Values estimated by a neural network.

| Formula | Method | Remark | Work of separation [J/m²] |
|---|---|---|---|
| K(110)/ζ-Fe2N-structured V2C(111) | ML-r2SCAN+rVV10 | this method failed a lab check | 1.02 |
| Pb(001)/WSi-ended W5Si3-structured W5Si3(110) | ML-r2SCAN+rVV10 | this method failed a lab check | 1.99 |
| La(111)/rhombohedral trifluoride-structured AlF3(11−20) | ML-r2SCAN+rVV10 | this method failed a lab check | 0.97 |
| Pt(111)/Sn-ended 211 MAX-structured Zr2SnC(0001) | ML-r2SCAN+rVV10 | this method failed a lab check | 3.75 |